Surrogate-model predictions

NaLuS₂(101̄4)/InSb(110) interface by ML-estimated r²SCAN+rVV10 => work of separation per unit area 0.3 J m-2
LaCu₂(101̄1)/BaNbO₃(100) interface by ML-estimated r²SCAN+rVV10 => work of separation per unit area 1.99 J m-2
PdF₄(010)/BaGeO₃(001) interface by ML-estimated r²SCAN+rVV10 => work of separation per unit area 1.35 J m-2
SiS₂(110)/CuBr(100) interface by ML-estimated r²SCAN+rVV10 => work of separation per unit area 0.32 J m-2
C2/m Nb2Se(001) on Fm-3m TiC(100) by ML-estimated r²SCAN+rVV10 => work of separation per unit area 1.35 J m-2
MnSb(101̄0)/TaAs(101) interface by ML-estimated r²SCAN+rVV10 => work of separation per unit area 2.02 J m-2
LuTaO₄(010)/AgTcO₄(112) interface by ML-estimated r²SCAN+rVV10 => work of separation per unit area 0.71 J m-2
YCo₅(101̄0)/Cu₂HgSiS₄(010) interface by ML-estimated r²SCAN+rVV10 (remark: this method failed a lab check: work of separation) => work of separation per unit area 1.74 J m-2
MgO(100)/Ca₃SnO(100) interface by ML-estimated r²SCAN+rVV10 => work of separation per unit area 0.44 J m-2
Au(111) on Sr-ended SrMoO3(001) (cubic perovskite structure) by ML-estimated r²SCAN+rVV10 (remark: this method has passed no lab check, and failed one on pairs that react) => interface separation energy 1.45 J m-2
Cmcm Zr3AlN(021) on Fm-3m CoSi2(111) by ML-estimated r²SCAN+rVV10 => work of separation per unit area 3.77 J m-2
Bi₂Se₃(0001)/ZnTe(111)A interface by ML-estimated r²SCAN+rVV10 => work of separation per unit area 0.4 J m-2
Y₂BiO₂(001)/ZnSe(110) interface by ML-estimated r²SCAN+rVV10 (remark: this method failed a lab check: work of separation) => work of separation per unit area 1.65 J m-2
Nb₃S₄(101̄0)/AuSn(101̄0) interface by ML-estimated r²SCAN+rVV10 => work of separation per unit area 1.39 J m-2
Mg₂GeO₄(111)/Ca₂SnO₄(010) interface by ML-estimated r²SCAN+rVV10 => work of separation per unit area 2.57 J m-2
SrAs(101̄0)/Rb₂HgO₂(001) interface by ML-estimated r²SCAN+rVV10 => work of separation per unit area 0.39 J m-2